Predictions of a model fitted to DFT for possibly hypothetical materials.

crystal, space group, system, theory, remark, result
monolayer WSSe (S side down) in contact with ZrSiTe, -, -, ML-r²SCAN+rVV10, -, unrelaxed W_sep 0.28 J m⁻²
amorphous strontium silicon tantalum oxynitride (Sr0.51Si0.28Ta0.21O0.848N0.498), -, -, ML-r²SCAN, a learned potential made the glass, predicted band gap including tail states 2.82 eV
"CoTi/HfO2, with 2 O/nm² at the interface", -, -, ML-r²SCAN, a learned potential made the glass; this method failed a lab check, effective work function 3.80 eV
Ti3Ge (101) on top of CaGa4O7 (110), -, -, ML-r²SCAN+rVV10, this method failed a lab check, work per unit area to separate the interface into two free surfaces 3.05 J m⁻²
"film of Zr3Te (110) on NaBr (110), fit 2", -, -, ML-r²SCAN+rVV10 with HSE06 band edges, this method failed a lab check, electron Schottky barrier 0.76 eV
trigonal BiAlSnSiTe6, No. 147, temperature: 300, ML-r²SCAN+rVV10, -, "average LTC at 300 K excluding isotope scattering, from r2SCAN Boltzmann transport calculations 1.29 W/m-K"
Cr2Si, I4/mcm, (201) surface, ML-LDA, -, vacuum work function 4.76 eV
K2Y2USe6, Pc, temperature: 300, ML-r²SCAN+rVV10, -, "average LTC at 300 K excluding isotope scattering, from r2SCAN Boltzmann transport calculations 1.35 W/m-K"
tetragonal lanthanum titanium germanide La3TiGe4, No. 129, -, ML-PBEsol, -, ρ(300 K) 133 μΩ-cm
Ti0.8Mg0.2O1.8 on a 4H-SiC substrate, -, -, ML-r²SCAN with hybrid band edges, a learned potential made the glass; this method failed a lab check, conduction band offset (barrier for electrons) -0.35 eV
InP/Hg0.1875Cd0.8125S on InAs(001), -, -, ML-HSE06 + spin-orbit coupling, this method failed a lab check, conduction band discontinuity ΔEc (positive if higher in Hg0.1875Cd0.8125S) -0.24 eV
DyNiSb, F-43m, -, ML-r²SCAN, -, electron band mass 0.65 m_0
interface of AlAs with In0.125Ga0.875As0.8125P0.1875 on a (001) GaAs substrate, -, -, ML-HSE06 + spin-orbit coupling, this method failed a lab check, conduction band discontinuity ΔEc (positive if higher in In0.125Ga0.875As0.8125P0.1875) -0.13 eV
monoclinic nickel gold selenide Ni3AuSe8, No. 12, -, ML-r²SCAN+rVV10, -, formation enthalpy -0.24 eV per atom
interface of In0.1875Al0.5625Ga0.25As with Hg0.4375Zn0.5625S0.875Se0.0625Te0.0625 on a (001) GaAs substrate, -, -, ML-HSE06 + spin-orbit coupling, this method failed a lab check, conduction band discontinuity ΔEc (positive if higher in Hg0.4375Zn0.5625S0.875Se0.0625Te0.0625) -1.02 eV
triclinic K2InCu2GeO8, No. 2, -, ML-r²SCAN+U, -, formation enthalpy -1.38 eV per atom
tetragonal ZnFePt2 intermetallic, No. 139, "neutral vacant Pt site (VPt), μ_Pt at the Pt-rich limit", ML-r²SCAN, -, defect formation enthalpy ΔHf 1.74 eV
monolayer BiOBr in contact with Ti2CCl2, -, -, ML-r²SCAN+rVV10, -, unrelaxed W_sep 0.23 J m⁻²
MoAsPO8, P21/m, -, ML-r²SCAN+U, -, compression modulus 42.0 GPa
KGeTaO5, P-1, -, ML-r²SCANh, -, predicted bandgap 5.04 eV
Fm-3m ScS(100) on I4/mmm Th2N2Te(103), -, -, ML-r²SCAN+rVV10, this method failed a lab check, work per unit area to separate the interface into two free surfaces 0.97 J m⁻²
cubic bismuth telluride Bi3Te4(110), No. 220, -, ML-r²SCAN, -, surface energy 0.14 J m⁻²
HfGa3 on BAs(001), -, -, ML-r²SCAN with HSE06 band edges, this method failed a lab check, electron Schottky barrier 1.18 eV
amorphous AlScLaOx (Al:Sc:La = 43:33:24), -, -, an ML model of a learned potential, -, volumetric mass density 4.26 g/cm3